BaSnO3 [Pnma], (011) surface; ML-r2SCAN+rVV10; ionization potential: 4.78 eV
HfSnPb2O8 [P-1], (001) surface; ML-r²SCAN; ionization potential: 7.30 eV
Ba2CePtO6 [Fm-3m], (111) surface; ML-r2SCAN+U; ionization potential: 4.27 eV
Fr2W2Se7(010) slab [P-1]; ML-r²SCAN; ionization potential: 4.68 eV
Na2CoO4 [P-62m], (10-10) surface; ML-r2SCAN+rVV10; ionization potential: 5.10 eV
Ba2Be2TiO6(10-17) slab [R-3m]; ML-r²SCAN; ionization potential: 4.47 eV
CuZnV2O7(12-1) slab [C2]; ML-r²SCAN; ionization potential: 7.27 eV
KAuIn2S4(01-11) slab [P-3m1]; ML-r2SCAN+rVV10; ionization potential: 5.09 eV
WSi2As4(0001) slab [R3m]; ML-r²SCAN; ionization potential: 5.11 eV
Mo2Al2O9 [P21/c], (10-2) surface; ML-r²SCAN; ionization potential: 8.05 eV
ZnSiF6 (zinc hexafluorosilicate) [R-3], (01-12) surface; ML-r²SCAN; ionization potential: 10.26 eV
Rb2ScHfO3N(10-2) slab [P2_1/m]; ML-r2SCAN+rVV10; ionization potential: 2.80 eV